Surrogate-model predictions

Ibam SiS₂(100)/R-3c Cr₂O₃(01-12) / ML-estimated r2SCAN+rVV10 / work of separation 0.3 J m-2
P6/mmm YSi₂(11-20)/I-42d CaGeN₂(110) / ML-estimated r2SCAN+rVV10 (remark: this method failed a lab check: work of separation) / work of separation 1.6 J m-2